Crystal & Space group & Theory & Remark & Result \\
\hline
cubic ZnS(111)B covered by hexagonal Ru(0001), fit 3 & - & ML-r2SCAN+rVV10 with HSE06 band edges & this method failed a lab check & φ$_{Bn}$ 1.46 eV \\
KTmS$_2$ & R-3m, rhombohedral & ML-r²SCAN & - & static dielectric constant κ 10.9 \\
Ba7MgNiIr & P-3m1 & ML-r²SCAN & - & ω$_p$ 1.90 eV \\
orthorhombic Pb$_3$O$_4$(110)/rhombohedral Bi$_2$Te$_2$S(0001) stack & - & ML-r2SCAN+rVV10 with HSE06 band edges & - & band offset VBM(Pb$_3$O$_4$) − VBM(Bi$_2$Te$_2$S) -0.38 eV \\